We used a machine-learned model to estimate what the named method would give for every value below; these are not calculations or measurements. Some random noise has been added.

For N on O's site next to interstitial O in rutile GeO2 (P42/mnm), the ML-HSE06 pairing energy (energy cost of separating the pair) for neutral pair from neutral constituents is about 1.9 eV.
The short answer is that the ML-r²SCAN bulk-to-interface segregation energy for an extra Li atom between lattice sites at the SiGe(001) face beneath a layer of a-Dy₀.₉Si₀.₁O₁.₅₅ (remark: an idealized interface; a learned potential made the glass) is -2.7 eV.
Going by ML-r²SCAN+rVV10, the interfacial work of separation for Au(001) on NaCl(001) with P at 0.67 monolayer coverage trapped beneath the film (remark: this method failed a lab check: a work of adhesion's change between two substrates) should be 0.32 J/m^2.
For a system consisting of Ir(111) on OsO₂(110) with B at an areal density of 11.6 nm^-2 where the two meet (remark: this method has passed no lab check, and failed one on pairs that react), the ML-r²SCAN+rVV10 relaxed separation work is 3.73 J/m^2.
The predicted complex binding energy (positive if bound) for neutral defects for Cd_Ge–Fe_i in Ge, using ML-HSE06, is about 1.48 eV.
At the ML-HSE06 level, the total cluster binding energy for a vacant site bordered by one P and two N in substitutional positions in diamond-cubic Ge (Fd-3m) (remark: all defects neutral) is about 4.64 eV.
The ML-r²SCAN functional places the relaxed work of separation for the Nb(110)-on-NbB(111) interface carrying S impurities at 8.1e14 cm⁻² (remark: not checked against measurements) at about 1.5 J/m^2.
